Wherever a method is named below, the value is a machine-learned estimate of what it would give, not a calculation or measurement. Some random noise has been added.

Here the association energy (energy released on pairing, with all species neutral) for a single Fe atom replacing Ge in the first coordination shell of a single Mn interstitial in germanium is given by ML-estimated HSE06 as 2.4 eV.
We report the ML-estimated HSE06 interstitial binding energy (relative to the existing neutral cluster and a distant neutral interstitial, positive if bound) for an extra Cu atom between lattice sites bound to the Ge3V cluster in silicon as 3.4 eV.
Q: What is the ML-estimated HSE06 pairing energy (isolated neutral defects minus neutral pair, positive if bound) for the N_i defect adjacent to substitutional Br in Si? A: 1.4 eV.
In this work, the pair dissociation energy (energy needed to split the neutral pair into isolated neutral defects) for substitutional Sb on the Si site in the first coordination shell of one Na atom in place of a host Si atom in SiGe, ordered as zinc blende (the real alloy is random) at the ML-estimated HSE06 level is about 1.1 eV.
The ML-estimated HSE06 number for the pair stabilization energy (energy saved by combining two neutral defects into a neutral complex) of the W_Ge substitutional defect and interstitial Ag side by side in germanium is 1.3 eV.
System: Hf substituting for Si and a single W atom replacing Si in adjacent positions in the Si lattice; functional: ML-estimated HSE06; pair stabilization energy (energy saved by combining two neutral defects into a neutral complex): 2.18 eV.
For a pair of adjacent defects in Si comprising a substitutional Bi atom and an interstitial Ru atom, the ML-estimated HSE06 defect binding energy (pair and separate parts all uncharged, positive means bound) is 0.3 eV.
ML-estimated HSE06 predicts the vacancy-dopant cluster binding energy (amount by which the neutral cluster lies below all its isolated neutral parts) for the vacancy-dopant cluster Se3MgV in Ge to be 7.7 eV.
The ML-estimated HSE06 result for the pair binding energy of SiGe, ordered as zinc blende (the real alloy is random) containing H at a site normally held by Ge and In on the Ge sublattice as nearest neighbours (remark: all defects neutral) is about 1.1 eV.
Our ML-estimated HSE06 estimate of the pairing energy (isolated neutral defects minus neutral pair, positive if bound) for the nearest-neighbour pair of a single Cd atom replacing Si and Ca on the Si sublattice in silicon is about 1.56 eV.
In the case of the Nb_i defect bound to a complex of one vacancy and two C on adjoining lattice sites in germanium, the trapping energy (energy released when the neutral cluster binds one more neutral interstitial) from ML-estimated HSE06 is 5.2 eV.
The ML-estimated HSE06 data give the binding energy (separated minus paired, all defects neutral) for a single Sc atom replacing Si and P on the Si sublattice side by side in SiGe, ordered as zinc blende (the real alloy is random) as 1.2 eV.
Here the neutral-pair binding energy (positive when the pair is more stable than its separate neutral parts) for interstitial vanadium and the Ta interstitial side by side in Si (Fd-3m) is given by ML-estimated HSE06 as about 0.88 eV.
Going by ML-estimated HSE06, the total binding energy (energy released on assembling the neutral cluster from isolated neutral defects) for the vacancy-centred P2V cluster in Si (Fd-3m) should be 3.8 eV.
ML-estimated HSE06 interstitial binding energy (relative to the existing neutral cluster and a distant neutral interstitial, positive if bound) for the complex formed when Au at an interstitial site joins a single P4V defect in germanium: 4.25 eV.
According to ML-estimated HSE06, the trapping energy (energy released when the neutral cluster binds one more neutral interstitial) for the complex formed when an interstitial vanadium atom joins a monovacancy with two Zn substituted in its first shell in Si (Fd-3m) equals 2.42 eV.
For the dopant-decorated vacancy Al2V in germanium with an interstitial O atom attached, the interstitial detachment energy (cost of moving the added interstitial far from the cluster, all species neutral) expected from ML-estimated HSE06 is 3.48 eV.
The table lists the ML-estimated HSE06 pair binding energy for a single Cd atom replacing Si and one Cu atom in an interstitial position on neighbouring sites in silicon (remark: all defects neutral) as 1.33 eV.
